In place of calculations or measurements, all entries below give a machine-learned model's estimate of what the named method would yield. Some random noise has been added.

Within ML-predicted DFT-r2SCAN, the interface segregation energy (referenced to the dopant inside the semiconductor, negative if the best interface site attracts it) for Cu at an interstitial site located at the silicon(100)/strontium (fcc) boundary (remark: an idealized interface) comes to about -1.0 eV.
Turning to an extra W atom between lattice sites at the interface that silicon(100) forms with YPt2 (relaxed from COD 2310882) (remark: an idealized interface), the ML-predicted DFT-r2SCAN best-site segregation energy (interface minus semiconductor interior) amounts to -1.34 eV.
Within the ML-predicted DFT-HSE06 approximation, the total neutral-cluster binding energy for a complex of one vacancy and one S and three P on adjoining lattice sites in germanium takes the value 6.84 eV.
According to ML-predicted DFT-HSE06, the pairing energy for neutral defects (energy released on pairing) for an Al interstitial defect next to a Pt interstitial defect in fluorite CaF2 equals 1.4 eV.
ML-predicted r2SCAN+rVV10 predicts the relaxed separation energy per unit area for the iridium(111)/molybdenum diboride (10-14) junction incorporating Al at a dose of 1.1e15 cm^-2 (remark: this method has passed no lab check, and failed one on pairs that react) to be about 3.3 J/m2.
The short answer is that the ML-predicted DFT-r2SCAN work of separation after relaxation for copper(111)/N-terminated tungsten carbide-structured tantalum nitride (10-12) with 7.8 Al atoms per square nanometre between film and substrate (remark: not checked against measurements) is 2.2 J/m2.
Within the ML-predicted DFT-r2SCAN approximation, the dopant segregation energy (positive if the dopant prefers the semiconductor interior to every interface site) for the Fe interstitial where Pt2Sn3 meets silicon(111) (remark: an idealized interface) takes the value -1.14 eV.
For rock salt-structured tantalum nitride (110) covered first with an amount of C equivalent to 0.14 ML and then with nickel monoaluminide (110) (remark: this method has passed no lab check, and failed one on pairs that react), ML-predicted r2SCAN+rVV10 gives the interfacial work of separation (both surfaces relaxed, impurity retained by the one that binds it more strongly) as 3.55 J/m2.
Checked the ML-predicted DFT-HSE06 pairing energy (neutral pair from neutral constituents, positive means attraction) for an Y_{La}-Taᵢ pair in rhombohedral perovskite LaAlO₃ and got 2.2 eV.
Going by ML-predicted DFT-HSE06, the association energy (neutral pair from neutral constituents, energy cost of separating the pair) for a N dopant on an O site paired with a native O interstitial in alpha-aluminium oxide should be 1.3 eV.
The ML-predicted DFT-r2SCAN data give the relaxed adhesion energy (work per area to split the interface, minimized over which surface keeps the impurity) for the interface between tin(100) and V-terminated SrVO3(001) containing S at a dose of 6.9e14 cm^-2 (remark: not checked against measurements) as about 0.44 J/m2.
ML-predicted DFT-r2SCAN puts the separation energy per unit area (after relaxation, impurity kept on the side that minimizes the energy) for the interface between osmium(0001) and molybdenum mononitride (10-10) containing S at 13.2 atoms per nm² (remark: not checked against measurements) at 1.0 J/m2.
ML-predicted DFT-HSE06 puts the association energy (neutral defects, energy released on pairing) for the F_C–Cd_Si center in zincblende SiC at 4.0 eV.
At the ML-predicted DFT-r2SCAN level, the segregation energy per dopant atom for Te occupying one Si site at the interface that silicon(110) forms with hafnium (remark: an idealized interface) is about -2.8 eV.
With ML-predicted DFT-r2SCAN, the segregation energy per dopant atom for nickel germanide on silicon(100) with interstitial Pd at the interface (remark: an idealized interface) is about -1.7 eV.
Note that the ML-predicted DFT-HSE06 interstitial trapping energy for the complex formed when the Zr interstitial joins the vacancy-dopant cluster SnV in Ge (remark: all defects neutral) is 2.5 eV.
Property: film-substrate work of separation (including relaxation, with the impurity remaining on the surface where it is more stable); system: an overlayer of ruthenium aluminide (110) on Sr-terminated strontium hafnate (101) with S impurities at 7.5e14 cm⁻² at the buried interface (remark: not checked against measurements); ML-predicted DFT-r2SCAN value: about 0.5 J/m2.
The ML-predicted r2SCAN+rVV10 interfacial work of separation (both surfaces relaxed, impurity retained by the one that binds it more strongly) for niobium(110) in contact with Ti-terminated pentatitanium trisilicide (0001) across an interface containing 3.5 atoms/nm² of Mn (remark: this method has passed no lab check, and failed one on pairs that react) is about 3.8 J/m2.
